A fitted model's guesses (not calculations):

At the ML-r2SCAN meta-GGA level, amorphous Au69Mo31 (remark: a learned potential made the glass) shows a dens. of 14.63 g/cm³.
At the ML-r2SCAN meta-GGA level, the (0001) surface plane of HfZrO (space group P3m1, No. 156) shows an E_vac − EF of 4.12 eV.
At the ML-r2SCAN meta-GGA level, the (103) surface of SrCaGe4 (space group Immm) shows a surface energy of 0.50 J m⁻².
At the ML-r2SCAN+rVV10 with HSE06 band edges level, the La4Ti3O12(0001) [R-3]/gallium oxide (100) [C2/m] interface shows a VBO (La4Ti3O12 − Ga2O3) of 0.45 eV.
At the ML-HSE06 hybrid DFT level, zirconium replacing rhodium (ZrRh) in CuRhO2 (space group R-3m, No. 166) (remark: further charges may be stable) shows a (0/−) CTL above the VBM of 2.21 eV.
At the ML-r2SCAN+rVV10 level, Sc6Se4S2Br3F3 (space group Pmm2, No. 25) shows a hole eff. mass of 0.65 mₑ.
At the ML-r2SCAN meta-GGA level, Ag2IrZn (space group Cmcm, No. 63) shows an E_f of 0.05 eV/atom.
According to ML-r2SCAN with HSE06 band edges, the tin self-interstitial (Sn_i) in Sn3GeSe8 (space group Immm, No. 71) (remark: further charges may be stable) has a (+/0) CTL above the VBM of 0.75 eV.